Machine-learning estimates (not simulated directly):

When tetragonal Sr$_2$Ni$_9$Te$_4$MoO$_{24}$ in #121 is calculated with ML-HSE06, the predicted E$_g$ is 1.97 eV.